Machine-learning estimates, not calculations

Crystal	Theory	Remark	Result
Ac(111)/CrSBr(001) interface	estimated r²SCAN+rVV10	this method failed a lab check: work of separation	work of separation per unit area 0.58 J m-2
triclinic HfZrO4(001) [baddeleyite (001)]/KPrO2(10-14) interface	estimated r²SCAN+rVV10	-	work of separation per unit area 1.44 J m-2
CuAu(001)/Lu2Si2O7(010) interface	estimated r²SCAN+rVV10	this method failed a lab check: work of separation	work of separation per unit area 1.43 J m-2
SnO2(110)/Sc2Si2O7(110) interface	estimated r²SCAN+rVV10	-	work of separation per unit area 0.93 J m-2
Mo2N(100)/YZn(111) interface	estimated r²SCAN+rVV10	-	work of separation per unit area 2.82 J m-2
I4/mcm Ni2B(110) on P-3m1 SrMg2Sb2(0001)	estimated r²SCAN+rVV10	this method failed a lab check: work of separation	work of separation per unit area 2.46 J m-2
NbP(101)/Na(110) interface	estimated r²SCAN+rVV10	-	work of separation per unit area 1.72 J m-2
LaSe(100)/SrNbO3(010) interface	estimated r²SCAN+rVV10	-	work of separation per unit area 1.33 J m-2
graphite-type C(0001)/CoAl(110) interface	estimated r²SCAN+rVV10	this method failed its lab check	interface separation energy 0.31 J m-2
P63/mmc PdTe(10-10) on P21/m ZrTe3(001)	estimated r²SCAN+rVV10	-	work of separation per unit area 0.31 J m-2
P2/c ScTaO4(11-1) on P63mc CdSe(10-10)	estimated r²SCAN+rVV10	-	work of separation per unit area 0.54 J m-2
tetragonal ZrO2(001)/BaTe(100) interface	estimated r²SCAN+rVV10	-	work of separation per unit area 0.71 J m-2